Surrogate-model predictions

monoclinic HfO2 (P21/c), N on O's site next to interstitial vanadium (V, which isn't a vacancy) / ML-predicted HSE06 / complex binding energy for Fermi level in the middle of the gap (positive means attraction): 1.23 eV
4H-SiC (P63mc), Mg on C's site next to interstitial N / ML-estimated HSE06 / complex binding energy for Fermi level in the middle of the gap (positive means attraction): 1.95 eV